Estimates, from a fitted model

# ML-estimated band-gap energy [electron volts]; ML-estimated Young's modulus [GPa]; ML-estimated mean atomic volume [Å³]
YO$_{0.7}$F$_{0.128}$H$_{1.472}$, 3.14, 135, 11.53
HgLiNaO$_2$, 3.15, 46.8, 14.44
Na$_3$P$_{0.97}$Pt$_{0.03}$Se$_4$, 2.46, 20.6, 24.8
GaBi(TeO3)3, 3.54, 70, 14.91
AgAsS$_6$Sb$_2$, 1.65, 34.6, 23.1
Be0.8Mg2Zn1.2CdTe5 (I-4m2), 2.58, 46.7, 29.8
BClO, 7.81, 19.6, 18.66
Sr$_{4.6}$Ca$_{0.4}$Ti$_4$O$_{13}$, 3.31, 238, 12.27
I0.99Mg0.01, 1.23, 12.3, 43.7
K$_2$O$_{10}$Ti$_3$Y$_2$, 3.37, 184, 12.63
Ga$_{0.95}$In$_{0.05}$As, 1.33, 107, 22.9
Rb$_{1.56}$Ni$_{1.23}$Ti$_{6.77}$O$_{16}$, 2.44, 160, 12.39
CrGdO$_6$Te, 3.01, 180, 12.49
ErS$_6$Tm$_3$, 2.33, 92, 22.8
Ba$_2$BiS$_6$Ta, 1.31, 62, 25.9
Ag0.05Li0.95S, 2.41, 40.9, 17.67
Rb$_2$O$_{0.18}$N$_{2.82}$I, 4.31, 19.0, 26.7
Si0.63Sn0.37, 0.83, 106, 24.6
Ga$_{0.1}$Al$_{0.9}$P, 2.48, 122, 20.4
EuF$_{1.99}$O$_{0.01}$, 3.39, 82, 16.34
CdHg$_2$Te$_4$Zn (I$\bar{4}$2m), 0.54, 43.1, 32.1
Ag$_3$NaSe$_4$Si, 1.87, 31.1, 24.1
AlAs$_{0.7}$Sb$_{0.3}$, 1.75, 95, 24.4
Gd1.31Sc0.69Se3, 1.10, 82, 24.4
Cd0.4Mg0.6Se, 3.01, 43.0, 26.7
NbO$_6$Sr$_2$Tb, 3.81, 184, 14.19
In2WO6, 3.44, 207, 12.09
Mg5Au3O9F, 2.49, 146, 11.61
Er5AgS8, 2.33, 80, 22.8
K$_2$Pb$_3$Se$_8$Zn, 1.34, 29.2, 29.3
ClGdO$_3$Ti, 3.66, 114, 15.16
Na$_2$O$_9$Si$_3$Sn, 5.76, 119, 12.07